Zn4Si3GeAs8 (Cm)
functional: ML-HSEsol
remark: without LO-TO splitting
top optical phonon: 427 cm-1